Estimates from a network trained on simulations for known or invented materials (not first-principles results).

Within ML-r2SCAN+rVV10, Fm-3m Cu(110) on I4/mmm Cs2HgO2(001) is found to have a d_min (film–substrate) of 2.96 angstrom.